Machine-learning estimates, not calculations

Crystal  Symmetry  System  Method  Result
4H-CSi  P63mc  N replacing C neighboring Al replacing Si  surrogate hybrid DFT (HSE06)  binding energy (positive if they attract) (Al_Si(-1) + N_C(+1) → Al_Si–N_C(0)) 0.96 eV
monoclinic ZrO2  P21/c  Sc on Zr's site next to Sn on Zr's site  surrogate hybrid DFT (HSE06)  binding energy (positive if they attract) (Sc_Zr(-1) + Sn_Zr(0) → Sc_Zr–Sn_Zr(-1)) 0.05 eV